Rough figures, taken from calculations and perturbed at random

At the approximate DFT-HSE06 level, the complex formed by In on the Hf site and N on the O site (InHf–NO) in monoclinic hafnium dioxide shows a binding energy Eb for In_Hf^1- + N_O^4+ ⇌ (In_Hf-N_O)^3+ (> 0 is attractive) of 1.75 eV.

According to approximate DFT-HSE06, Sr on Zr's site next to Ta on Zr's site in monoclinic ZrO2 in P21/c has a binding energy Eb for Sr_Zr^2- + Ta_Zr^0 ⇌ (Sr_Zr-Ta_Zr)^2- (> 0 is attractive) of 0.29 eV.

At the approximate DFT-HSE06 level, As on N's site next to Zn on Ga's site in wurtzite GaN in P63mc (remark: As_N–Zn_Ga(+3) can rearrange into a lower defect; As_N–Zn_Ga can rearrange into a lower defect) shows a binding energy Eb for As_N^1+ + Zn_Ga^0 + 2 h⁺ ⇌ (As_N-Zn_Ga)^3+ (> 0 is attractive) of 1.44 eV.

According to approximate DFT-HSE06, C on O's site next to interstitial F in alpha-quartz SiO2 in P3221 (remark: C_O–F_i(-3) can rearrange into a lower defect; C_O–F_i(-3) may not be converged; C_O–F_i can rearrange into a lower defect; F_i can rearrange into a lower defect) has a binding energy Eb for C_O^2- + F_i^1- ⇌ (C_O-F_i)^3- (> 0 is attractive) of -0.57 eV.

According to approximate DFT-HSE06, a vacancy of C next to a vacancy of Si in 4H-SiC in P63mc (remark: v_Si can rearrange into a lower defect) has a binding energy Eb for V_C^0 + V_Si^3- ⇌ (V_C-V_Si)^3- (> 0 is attractive) of 4 eV.

According to approximate DFT-HSE06, Li on Ga's site next to Li on Ga's site in β-Ga2O3 in C2/m (remark: Li_Ga–Li_Ga(-4) may not be converged) has a binding energy Eb for Li_Ga^2- + Li_Ga^2- ⇌ (Li_Ga-Li_Ga)^4- (> 0 is attractive) of -1.38 eV.

At the approximate DFT-HSE06 level, the complex formed by Be on the Al site and S on the N site (BeAl–SN) in 2H-aluminum nitride shows a binding energy Eb for Be_Al^1- + S_N^1+ ⇌ (Be_Al-S_N)^0 (> 0 is attractive) of 1.42 eV.

At the approximate DFT-HSE06 level, the complex formed by N on the O site and a Sc monovacancy (NO–VSc) in cubic scandium(III) oxide in Ia-3 shows a binding energy Eb for N_O^1+ + V_Sc^0 ⇌ (N_O-V_Sc)^1+ (> 0 is attractive) of 4.97 eV.

According to approximate DFT-HSE06, an As-vacancy complex (AsSi–VSi) in diamond cubic silicon in Fd-3m has a binding energy Eb for EF at the VBM (> 0 is attractive) of 0.79 eV.

According to approximate DFT-HSE06, the complex formed by B on the Si site and an O-on-N antisite defect (BSi–ON) in sinoite (disilicon dinitride oxide) has a binding energy Eb for neutral defects (> 0 is attractive) of 5.69 eV.